ML estimates

ML-HSE06 gives W on Ta's site in SrBi2Ta2O9 [Cmc21] (remark: further charges may be stable) a trap level E_t − E_v (0/-) of 3.78 eV. ML-r2SCAN+rVV10 with HSE06 band edges predicts that Mg on Tm's site in TmSb3Te6 [R-3m] (remark: further charges may be stable; 4f levels left out) has a trap level E_t − E_v (0/-) of 0.00 eV. ML-r2SCAN with HSE06 band edges gives Li on the Mg site (LiMg) in Mg2SiO4 [Cmc2_1] (remark: further charges may be stable) a trap level E_t − E_v (0/-) of 1.42 eV. ML-HSE06 gives Cl on the O site (ClO) in dysprosium oxide (Dy2O3) [C2/m] (remark: further charges may be stable; 4f levels left out) a trap level E_t − E_v (0/-) of 5.35 eV. ML-r2SCAN with HSE06 band edges gives the N vacancy (VN) in KTe3O4N3 [C2/m] (remark: further charges may be stable) a trap level E_t − E_v (0/-) of 1.40 eV. ML-HSE06 predicts that the O self-interstitial (O_i) in InAsO4 [C2/m] (remark: further charges may be stable) has a trap level E_t − E_v (0/-) of 2.64 eV. ML-r2SCAN+rVV10 with HSE06 band edges gives Sb on the Se site (SbSe) in GeAsSe [Pnna] (remark: further charges may be stable) a trap level E_t − E_v (0/-) of 1.33 eV. ML-r2SCAN with HSE06 band edges gives F on the O site (FO) in yttrium oxide (Y2O3) [Pnma] (remark: further charges may be stable) a trap level E_t − E_v (0/-) of 4.56 eV. ML-r2SCAN with HSE06 band edges gives Y on the Mg site (YMg) in strontium magnesium fluoride (SrMgF4) [Cmc2_1] (remark: further charges may be stable) a trap level E_t − E_v (0/-) of 8.56 eV. ML-r2SCAN+rVV10 with HSE06 band edges predicts that the Zr vacancy (VZr) in silver copper zirconium sulfide (AgCuZrS3) [Pnma] (remark: further charges may be stable) has a trap level E_t − E_v (0/-) of 0.19 eV. ML-HSE06 gives Ni on the Be site (NiBe) in ordered BeTe0.75Se0.25 [P-4m2] (remark: further charges may be stable) a trap level E_t − E_v (0/-) of 1.40 eV. ML-HSE06 predicts that N on the S site (NS) in BaTeS3 [Pnma] (remark: further charges may be stable) has a trap level E_t − E_v (0/-) of 1.14 eV. ML-HSE06 predicts that Mg on the Pr site (MgPr) in Pr2(HPO3)3·H2O [P2_1/c] (remark: further charges may be stable; 4f levels left out) has a trap level E_t − E_v (0/-) of 0.86 eV. ML-DD-RSH-CAM predicts that Li on the Zn site (LiZn) in SrZnC2O6 [R-3] (remark: further charges may be stable) has a trap level E_t − E_v (0/-) of 2.17 eV. ML-HSE06 predicts that Cu vacancy in TlZnCuSnTe4 [I-42m] (remark: further charges may be stable) has a trap level E_t − E_v (0/-) of 0.01 eV. ML-HSE06 gives In on the Si site (InSi) in MgSiAs2 [I-42d] (remark: further charges may be stable) a trap level E_t − E_v (0/-) of 0.10 eV.